Crystal & Symmetry & System & Method & Result \\
\hline
BaLa$_2$WO$_7$ & P2$_1$/c & - & ML-r2SCAN & κ$_L$ (avg., isotopically pure, 300 K, r2SCAN-BTE) 2.13 W m-1 K-1 \\
BaV2O6 & Pnma & - & ML-r2SCAN & κ$_L$ (avg., isotopically pure, 300 K, r2SCAN-BTE) 2.28 W m-1 K-1 \\
MgBi$_2$Se$_4$ & C2/m & calculated at 300 K & ML-r2SCAN+rVV10 & κ$_{lat}$ without phonon-isotope scattering 1.46 W m-1 K-1 \\
Y2HgO4 & Fd-3m & temperature: 300 & ML-r2SCAN & κ$_L$ (avg., isotopically pure, 300 K, r2SCAN-BTE) 3.7 W m-1 K-1 \\
BiTeO$_4$ & C2 & temperature: 300 & ML-r2SCAN & κ$_L$ (avg., isotopically pure, 300 K, r2SCAN-BTE) 1.29 W m-1 K-1 \\
NdO(OH) & P2$_1$ & - & ML-r2SCAN & κ$_L$ (avg., isotopically pure, 300 K, r2SCAN-BTE) 4.8 W m-1 K-1 \\
NaP$_2$S$_6$Y & P$\bar{1}$, no. 2 & evaluated at temperature T = 300 K & ML-r2SCAN & κ$_{lat}$ without phonon-isotope scattering 0.82 W m-1 K-1 \\
Na$_3$WO$_4$F & Pnma & calculated at 300 K & ML-r2SCAN & κ$_{lat}$ without phonon-isotope scattering 1.55 W m-1 K-1 \\
Al$_6$Pb$_5$O$_{15}$ & Cmce & - & ML-r2SCAN & κ$_L$ (avg., isotopically pure, 300 K, r2SCAN-BTE) 1.72 W m-1 K-1 \\
SrMo$_2$O$_5$(SeO$_3$)$_2$ & Cmc2$_1$ & calculated at 300 K & ML-r2SCAN & κ$_{lat}$ without phonon-isotope scattering 1.10 W m-1 K-1 \\
YAlSiTe & P3m1 & - & ML-r2SCAN+rVV10 & κ$_L$ (avg., isotopically pure, 300 K, r2SCAN-BTE) 7.5 W m-1 K-1 \\
C12H17NO3 & P-1 & at 300 K & ML-r2SCAN & κ$_{lat}$ without phonon-isotope scattering 1.52 W m-1 K-1 \\